Estimates for ideal, clean interfaces

compound	functional	remark	result
FePt(101) (P4/mmm)/CuAl2(101) (I4/mcm) interface	surrogate r²SCAN+rVV10	-	work of separation (WoS) 3.5 J/m^2
BeSe(110) (F-43m)/SrF2(110) (Fm-3m) interface	surrogate r²SCAN+rVV10	-	work of separation (WoS) 0.3 J/m^2
TbHg(110) (Pm-3m)/Na2PtO2(001) (Immm) interface	surrogate r²SCAN+rVV10	this method failed a lab check: work of separation	work of separation (WoS) 1.3 J/m^2
Ru(0001)–PbWO4(001) (scheelite type) interface	surrogate r²SCAN+rVV10	this method failed a lab check: a work of adhesion's change between two substrates	interfacial cleavage energy 1.2 J/m^2
ThNi2(10-10) (P6/mmm)/Mo3Ga(100) (Pm-3n) interface	surrogate r²SCAN+rVV10	-	work of separation (WoS) 5 J/m^2
Au(100) (Fm-3m)/BaNbO3(110) (Pm-3m) interface	surrogate r²SCAN+rVV10	-	work of separation (WoS) 1.4 J/m^2
ZrO2(100) (Pca21)/CaSO4(010) (Cmcm) interface	surrogate r²SCAN+rVV10	-	work of separation (WoS) 0.8 J/m^2
Fm-3m HoS(100) on Pa-3 RuSe2(100)	surrogate r²SCAN+rVV10	this method failed a lab check: work of separation	work of separation (WoS) 1.5 J/m^2
Ti3Al(10-10) (P63/mmc)/VB(010) (Cmcm) interface	surrogate r²SCAN+rVV10	-	work of separation (WoS) 5.1 J/m^2
NiSi(001) (Pnma)/FeNi3(110) (Pm-3m) interface	surrogate r²SCAN+rVV10	-	work of separation (WoS) 3.9 J/m^2
RbAu(100) (Pm-3m)/RuSe2(100) (Pa-3) interface	surrogate r²SCAN+rVV10	-	work of separation (WoS) 0.9 J/m^2
MoSi2(001) (I4/mmm)/CaPtO3(011) (Cmcm) interface	surrogate r²SCAN+rVV10	this method failed a lab check: work of separation	work of separation (WoS) 4.2 J/m^2